Output of a DFT surrogate for possibly hypothetical materials (not first-principles results).

ML-r2SCAN run on hexagonal Mn2CuGeIrSe6 in P-6m2 finished: estimated E_gap = 0.00 eV
ML-r2SCAN run on Hf16Sn7Ge8MoO64 in P-42m finished: estimated E_gap = 1.55 eV
ML-r2SCAN run on triclinic Sr2AlGaRu2 in P-1 finished: estimated E_gap = 0.00 eV
ML-r2SCAN run on orthorhombic Na4CuHgF8 in Fmmm finished: estimated E_gap = 1.43 eV